Machine-learning estimates, not calculations

wurtzite GaN (P63mc), O_N-C_i pair by ML-estimated HSE06 -> binding energy (positive if they attract) (O_N(+1) + C_i(+1) → O_N–C_i(+2)) -0.58 eV
bulk 2H-WSe2, Cr_i interstitial beside Al on the W site by ML-HSE06 -> energy released by the reaction Al_W(-2) + Cr_i(+1) → Al_W–Cr_i(-1) 2.43 eV
monoclinic ZrO2 (P21/c), F in place of one O atom paired with a Mn interstitial by ML-predicted HSE06 -> binding energy for E_F pinned at mid-gap -0.25 eV
Cu2O (Pn-3m), 0 state of the S interstitial, cuprite by estimated r2SCAN -> rate-limiting migration barrier 0.51 eV
bulk hexagonal BN, Ge on B's site next to Y on B's site by surrogate HSE06 (remark: shallow levels aren't counted) -> thermodynamic charge transition level (+2/+1) from the valence band 0.31 eV
alpha-Al2O3, Ba substituting for Al in the first coordination shell of the Sn-on-Al substitution by ML-estimated HSE06 -> binding energy (positive if they attract) (Ba_Al(-1) + Sn_Al(-1) → Ba_Al–Sn_Al(-2)) 0.03 eV
wurtzite ZnO, complex of Cd replacing a Zn atom and an O vacancy by ML-predicted HSE06 (remark: shallow levels aren't counted) -> +2/0 ionization level above the VBM 1.5 eV
zinc-blende GaAs (F-43m), Ti on the Ga sublattice as a nearest neighbour of one Ge atom in place of a host Ga atom by ML-estimated HSE06 -> binding energy at E_F = the valence band's top -0.29 eV
wurtzite BeO, V_O defect next to a single Sb atom replacing Be by ML-HSE06 -> energy released by the reaction Sb_Be(-1) + v_O(0) → Sb_Be–v_O(-1) 3.78 eV
rutile SnO2, C on the O site next to Sb in place of one Sn atom by ML-predicted HSE06 -> fixed-charge binding energy for C_O(+4) + Sb_Sn(+1) → C_O–Sb_Sn(+5) -0.86 eV
ZrSiO4 (I41/amd), Be substituting for Si paired with Zn on the Si site by estimated HSE06 (remark: shallow levels aren't counted) -> transition level above valence band (-1/-2) 1.85 eV
monoclinic HfO2, one F atom in place of a host O atom as a nearest neighbour of an interstitial Mn atom by ML-predicted HSE06 -> charge-conserving binding energy for F_O(+1) + Mn_i(+1) → F_O–Mn_i(+2) -0.14 eV